Estimated by a model fitted to DFT

formula & method & work of separation [J/m²] \\
\hline
Pm-3m RuAl(111) on I4/m Ti5Te4(110) & surrogate r2SCAN+rVV10 & 2.91 \\